Neural-network predictions for possibly hypothetical materials.

formula; method; volumetric mass density [g cm⁻³]
a-Ge–Sb–Te–Se (4 at.% Ge, 27 at.% Sb, 11 at.% Te and 58 at.% Se); an ML model of a learned potential; 5.10
amorphous Si72Rh22Ti6 oxide; an ML model of a learned potential; 2.61
amorphous As71Al20Ti9 oxynitride with 24% N; an ML model of a learned potential; 3.85
a-Ge–As–Te (15 at.% Ge, 28 at.% As and 57 at.% Te); an ML model of a learned potential; 5.22
a-Ga–Sb–Se–S (7 at.% Ga, 30 at.% Sb, 37 at.% Se and 26 at.% S); an ML model of a learned potential; 4.69
a-Si-Al-O-N (cation ratio Si:Al = 62:38, N/(N+O) = 0.24); an ML model of a learned potential; 2.65
a-Ge₀.₆₅Sc₀.₂Ti₀.₁₅Ox; an ML model of a learned potential; 3.61
amorphous S95Ta5 oxynitride with 25% N; an ML model of a learned potential; 3.28
amorphous Si59Al41 oxynitride with 27% N; an ML model of a learned potential; 2.70
a-Ga–Ge–Te–Se (14 at.% Ga, 38 at.% Ge, 14 at.% Te and 34 at.% Se); an ML model of a learned potential; 4.90
a-Ga–Ge–Se–S (6 at.% Ga, 15 at.% Ge, 18 at.% Se and 61 at.% S); an ML model of a learned potential; 2.79
a-Si₀.₆₄La₀.₃Al₀.₀₆Ox; an ML model of a learned potential; 3.59
a-Te–Se (82 at.% Te and 18 at.% Se); an ML model of a learned potential; 5.64
a-Al-Si-Sc-Ti-O-N (cation ratio Al:Si:Sc:Ti = 46:38:9:7, N/(N+O) = 0.3); an ML model of a learned potential; 2.94
amorphous As20Si17Ga7Se56; an ML model of a learned potential; 3.73
a-Ge–Si–Sb–S (8 at.% Ge, 9 at.% Si, 22 at.% Sb and 61 at.% S); an ML model of a learned potential; 3.11
a-Si–As–Sb–Te–Se (10 at.% Si, 19 at.% As, 10 at.% Sb, 15 at.% Te and 46 at.% Se); an ML model of a learned potential; 4.38
a-Ge–Si–Sb–Te–S (28 at.% Ge, 7 at.% Si, 9 at.% Sb, 14 at.% Te and 42 at.% S); an ML model of a learned potential; 3.74
a-TiTaSiOx (Ti:Ta:Si = 80:14:6); an ML model of a learned potential; 4.66
amorphous As21Ge10Si11S58; an ML model of a learned potential; 2.52
a-Si-Ta-O-N (cation ratio Si:Ta = 80:20, N/(N+O) = 0.36); an ML model of a learned potential; 3.77
a-Si-Y-Ta-O-N (cation ratio Si:Y:Ta = 43:43:14, N/(N+O) = 0.29); an ML model of a learned potential; 4.81
a-Ga–Ge–Se (22 at.% Ga, 17 at.% Ge and 61 at.% Se); an ML model of a learned potential; 4.45
a-Si₀.₄₈Al₀.₃₇Sr₀.₁₅Ox; an ML model of a learned potential; 2.78
amorphous Ge17Se56Te27; an ML model of a learned potential; 4.52
a-Si-Al-La-O-N (cation ratio Si:Al:La = 48:39:13, N/(N+O) = 0.12); an ML model of a learned potential; 3.21
a-Ge–As–Sb–S (27 at.% Ge, 15 at.% As, 5 at.% Sb and 53 at.% S); an ML model of a learned potential; 3.31
a-As–Te–Se (30 at.% As, 54 at.% Te and 16 at.% Se); an ML model of a learned potential; 5.24
a-Ga–Te–Se (49 at.% Ga, 9 at.% Te and 42 at.% Se); an ML model of a learned potential; 4.66
a-Ge–Si–Sb–Te (6 at.% Ge, 12 at.% Si, 22 at.% Sb and 60 at.% Te); an ML model of a learned potential; 5.26
a-Ge–Si–Te–S (7 at.% Ge, 11 at.% Si, 32 at.% Te and 50 at.% S); an ML model of a learned potential; 3.39
a-Si₀.₅La₀.₃₇Ta₀.₁₃Ox; an ML model of a learned potential; 4.67